Estimates, from a fitted model

ML-estimated elastic constant C13 [GPa]
Er0.85Ca0.15, 23.3
NaPdBr3, 13.4
R-3c K4FeI6, 8.0
OMg2La2C, 47.6
Sn0.97Co0.03Se2, 14.6
ZrNb4O12, 98
KB(SnN)4 (I4_1/a, no. 88), 23.7
P63/mmc F2, 2.27
Er0.9Y0.1, 24.1
Gd0.1Er0.9PO4, 99
SrH2O2, 10.4
Cr0.0552V0.8648Sb0.92O4 (P4_2/mnm, no. 136), 114
ErIn5Ir (P4/mmm, no. 123), 59
SnPbF6, 26.9
SmGe4V6Ag2, 73
Pb0.392Mn0.588Mg0.01Ca0.01CO3, 62
Ca3CoAs2O9, 65
Ho0.08Tm0.92, 24.5
Ta0.06Ti0.94B1.97 (P6/mmm, no. 191), 102
CaMn(CO3)2, 65
Yb20Mn11, 19.5
GaH3, 4.53
Ag1.96S0.7O0.3, 60
Ca12Ga14O33, 70
NdIn5Ag (P4/mmm, no. 123), 46.2